Output of a DFT surrogate for materials that may not exist (not simulated directly):

Crystal, Space group, System, Functional, Remark, Result
RaLaGaO4, Cmc21, (100) surface, ML-r²SCAN, -, E_surf 0.77 J m-2
amorphous Hf63Mg37 oxide, -, -, ML-r2SCAN+rVV10, a learned potential made the glass, energy of formation from the elements -3.51 eV atom⁻¹